Estimates, from a fitted model

Each compound, then its ML-estimated highest optical phonon frequency [cm^-1]
GeH2O4Tl2 2067
As3Sr 262
Cu2S3Te 366
Fe4Se9Ta2 287
K2Si3 513
Lu3Nb5O25Se4 958
Tb2Hf0.1Zr1.9O7 782
I6Rb2Se 187
Al6Li2S4Sc2Te9 478
ErRbTe2 145
BrCrTe 267
Al2Ce2Ge3 350
rhombohedral NiO0.87F0.13 (R-3m) 547
monoclinic BiF8Sb (P2_1/m) 679
AlB3InP5 745
C2CaFeO6 1430